A fitted model's guesses for known or invented materials

ML-r2SCAN+rVV10 run on ErAgTe2 (P-42_1m) finished: E_f = -1.06 eV atom⁻¹
ML-r2SCAN on a learned potential's paths run on Cs3YBi2 (Ibam), Cs_i migration, ion charge: 3, path: the easiest finished: migration barrier = 0.20 eV
ML-r2SCAN+rVV10 with HSE06 band edges run on Fm-3m Pt(110)/Cmc2_1 BaZnF4(010) (remark: this method failed a lab check) finished: n-type Schottky barrier height = 2.42 eV
ML-r2SCAN+rVV10 run on Sb(0001)/W-terminated CuAl2-structured W2B(001) (remark: this method failed a lab check) finished: work of separation W_sep = 2.12 J/m^2
ML-r2SCAN+U+rVV10 run on Cs3Np2Cl9 (R-3c) finished: estimated bandgap energy = 2.73 eV
ML-r2SCAN run on Os (P63/mmc), dilute Sn solute finished: enthalpy of dissolution of the solute from its elemental form = 2.20 eV
ML-HSE06 run on Ca2IrO4 (Cmmm) finished: electronic contribution to the dielectric constant = 4.25
ML-r2SCAN run on Rb2PtS2 (P212121) finished: electron band mass = 1.66 m₀
ML-r2SCAN run on PtGe2 in contact with GaP(100) finished: interface energy E_int = 0.82 J/m^2
ML-r2SCAN run on CdGe2WO7 (P312) finished: electron band mass = 0.58 m₀
ML-r2SCAN run on Cs3InGa2Sb12 (P-62m) finished: bulk modulus B0 = 22.1 GPa
ML-r2SCAN+rVV10 run on Ga (R-3m), Sb at infinite dilution finished: enthalpy of dissolution of the solute from its elemental form = 0.73 eV
ML-PBEsol run on NpTe3 (Cmcm) finished: bulk resistivity at room temperature = 50 μΩ·cm
ML-DD-RSH-CAM with spin-orbit coupling run on Np(IO3)4 (R3) finished: estimated bandgap energy = 4.83 eV
ML-r2SCAN run on MoB4 (Pnnm), neutral vacant Mo site (Va_Mo), Mo-rich finished: defect formation energy = 4.73 eV
ML-r2SCAN+rVV10 with HSE06 band edges run on Ag2SnTe2Se (Cmc21), N on Se's site (remark: further charges may be stable) finished: (0/-) charge transition level above the VBM = 0.05 eV
an ML model of the study of a defect (r2SCAN, against HSE06's band edges) run on ZnCdSi2P4 (I-4), Rh atom occupying a Si lattice site (Rh_Si) (remark: further charges may be stable) finished: defect formation energy for a midgap Fermi level, minimized over the allowed atomic chemical potentials = 2.45 eV
ML-r2SCAN run on Cu (Fm-3m), dilute Ca solute finished: enthalpy of dissolution of the solute from its elemental form = 1.51 eV
ML-r2SCAN+U+rVV10 run on Co(ClO3)2·2H2O (P2_1/c) (remark: without LO-TO splitting) finished: highest optical phonon frequency at Γ = 3692 1/cm
ML-r2SCAN with HSE06's shift run on amorphous Al42Lu42Y16 oxide (remark: a learned potential made the glass; this method failed a lab check) finished: estimated optical band gap (Tauc) = 5.46 eV
ML-r2SCAN run on Y3Ga8NiSn4 (R3) finished: bare plasma frequency ωpl = 3.53 eV
ML-r2SCAN+rVV10 run on Ni3RuSb3 (P2_1) finished: bulk modulus B0 = 146 GPa
ML-r2SCAN run on Ag2Cr2O7 (P-1), (101) surface, from the bulk band edges finished: valence band maximum below the vacuum level = 6.90 eV
ML-r2SCAN run on CaWON2 (1 0 1) (P2_1), from the bulk band edges finished: valence band maximum below the vacuum level = 5.56 eV